However they are worded, all statements below give machine-learned estimates of the named method's results, not calculations or measurements. Some random noise has been added.

Q: What is the surrogate r2SCAN meta-GGA dopant segregation energy for gallium substituting for Si at an interface site in the Sc3CoC4/SiGe(001) stack (remark: an idealized interface)? A: -0.88 eV.
With exchange and correlation described by surrogate HSE06 hybrid DFT, the pairing energy for neutral defects (positive means attraction) for Cr on Si's site next to interstitial Nb in zinc-blende SiGe (F-43m, an ordered alloy) is 2.5 eV.
Our surrogate HSE06 hybrid DFT estimate of the binding energy (positive if they attract) (between neutral defects) for a vacancy of Si next to Li on Ge's site in zinc-blende SiGe (F-43m, an ordered alloy) is 2.2 eV.
For a system consisting of magnesium on the Si sublattice where amorphous Al0.6Si0.4O1.7 meets Si(001) (remark: an idealized interface; a learned potential made the glass), the surrogate r2SCAN meta-GGA interfacial dopant segregation energy is -2.5 eV.
Checked the surrogate HSE06 hybrid DFT association energy for neutral defects (energy released on pairing) for the complex formed by arsenic at a substitutional site and molybdenum at a substitutional site in Ge and got about 1.5 eV.
When a defect pair of an In-on-Ti substitution and a Ti vacancy defect in tetragonal SrTiO$_3$ is treated with surrogate HSE06 hybrid DFT, the association energy (neutral defects, isolated defects minus complex) is -1.22 eV.
Q: What is the surrogate r2SCAN meta-GGA relaxed work of separation (impurity left on the energetically preferred surface) for an overlayer of Pt(111) on TiO2(110) (rutile structure) with 0.17 ML of magnesium at the buried interface (remark: not checked against measurements)? A: about 1.4 J m⁻².
The relaxed adhesion energy (work per area to split the interface, minimized over which surface keeps the impurity) for the Sn(100)/Ta2O5(100) (B-type pentoxide structure) interface with carbon at 1.17 monolayer coverage (remark: not checked against measurements), according to surrogate r2SCAN meta-GGA, is 0.0 J m⁻².
The surrogate r2SCAN meta-GGA value of the solute segregation energy (energy with the dopant at its preferred interface site less that with it in the semiconductor) for the amorphous HfTiO4/Si(001) interface with the B_i defect (remark: an idealized interface; a learned potential made the glass) is -2.0 eV.
Checked the surrogate HSE06 hybrid DFT Eb (positive = bound) for neutral defects for a pair made of As substituting for Se and B in an interstitial position in cubic zinc selenide and got 2.9 eV.
